Estimated by a model fitted to DFT

Crystal & Space group & System & Method & Result \\
\hline
hafnium dioxide & Pca2₁, #29 & pair made of Lu on the Hf site and an interstitial vanadium atom & ML-HSE06 & binding energy of the complex for Lu_Hf⁻¹ + vanadiumᵢ⁻³ -> (Lu_Hf-vanadiumᵢ)⁻⁴ (> 0 is attractive) -0.12 eV \\
sapphire (aluminium oxide) & - & pair made of Cl on the O site and an interstitial K atom (Cl_O–Kᵢ) & ML-predicted HSE06 & binding energy of the complex for Cl_O⁺¹ + Kᵢ⁺¹ -> (Cl_O-Kᵢ)⁺² (> 0 is attractive) -0.18 eV \\
4H-silicon carbide & P6₃mc, #186 & pair made of Sn on the Si site and interstitial C (Sn_Si–Cᵢ) & ML-predicted HSE06 & binding energy of the complex for p-type limit, E_F = E_v (> 0 is attractive) 0.07 eV \\
gallium(III) nitride & - & pair made of Mg on the Ga site and an interstitial Cr atom (Mg_Ga–Crᵢ) & estimated HSE06 & binding energy of the complex for p-type limit, E_F = E_v (> 0 is attractive) 1.85 eV \\
baddeleyite (zirconium oxide) & - & pair made of In on the Zr site and Si on the Zr site (InZr–SiZr) & ML-predicted HSE06 & binding energy of the complex for In_Zr⁻¹ + Si_Zr⁻¹ -> (In_Zr-Si_Zr)⁻² (> 0 is attractive) 0.12 eV \\
carbon & Fd3̄m, #227 & pair made of an interstitial F atom and an interstitial Li atom (Fᵢ–Liᵢ) & ML-HSE06 & binding energy of the complex for Fᵢ⁻¹ + Liᵢ⁺¹ -> (Fᵢ-Liᵢ)⁰ (> 0 is attractive) 2.02 eV \\
zincblende boron nitride & - & pair made of Si on the B site and Zr on the B site (SiB–ZrB) & surrogate HSE06 & binding energy of the complex for neutral defects (> 0 is attractive) 1.85 eV \\
beta-gallia & C2/m, #12 & pair made of Al on the Ga site and an interstitial Na atom (Al_Ga–Naᵢ) & ML-predicted HSE06 & binding energy of the complex for Al_Ga⁰ + Naᵢ⁺¹ -> (Al_Ga-Naᵢ)⁺¹ (> 0 is attractive) 0.03 eV \\
alpha-quartz silicon dioxide & - & pair made of Mg on the Si site and Na on the Si site (MgSi–NaSi) & ML-HSE06 & binding energy of the complex for Mg_Si⁻² + Na_Si⁻² -> (Mg_Si-Na_Si)⁻⁴ (> 0 is attractive) -1.49 eV \\